Estimates for ideal, clean interfaces

hexagonal WN (0001) covered by D03 LaMg3 (110) / ML-estimated r²SCAN+rVV10 / work of separation 4.48 J/m²
orthorhombic Cu2SnTe3 (010) covered by cubic TbHg (110) / ML-estimated r²SCAN+rVV10 / work of separation 1.59 J/m²
orthorhombic ZrGeTe4 (010) covered by L12 NbRh3 (100) / ML-estimated r²SCAN+rVV10 (remark: this method failed a lab check: work of separation) / work of separation 2.54 J/m²
orthorhombic Pd3B (001) covered by cubic YH2 (111) / ML-estimated r²SCAN+rVV10 / work of separation 2.3 J/m²
monoclinic Ga2O3 (100) covered by orthorhombic GaO2H (100) / ML-estimated r²SCAN+rVV10 / work of separation 0.64 J/m²
tetragonal WO3 (001) covered by hexagonal NbN (10-10) / ML-estimated r²SCAN+rVV10 (remark: this method failed a lab check: work of separation) / work of separation 0.8 J/m²
trigonal Ac2O3 (0001) covered by rhombohedral RbSmS2 (0001) / ML-estimated r²SCAN+rVV10 / work of separation 0.13 J/m²
cubic PtP2 (100) covered by L21 Co2FeAl (110) / ML-estimated r²SCAN+rVV10 (remark: this method failed a lab check: work of separation) / work of separation 3.23 J/m²
cubic TiRu (110) covered by hexagonal YCu5 (0001) / ML-estimated r²SCAN+rVV10 / work of separation 3.84 J/m²
fluorite-type NiSi2 (111) covered by tetragonal CuAl2 (211) / ML-estimated r²SCAN+rVV10 / work of separation 2.17 J/m²
hexagonal K3P (10-10) covered by hexagonal MoC (11-20) / ML-estimated r²SCAN+rVV10 (remark: this method failed a lab check: work of separation) / work of separation 1.21 J/m²
A-type Nd2O3 (01-11) covered by CrB-type TaB (111) / ML-estimated r²SCAN+rVV10 (remark: this method failed a lab check: work of separation) / work of separation 1.9 J/m²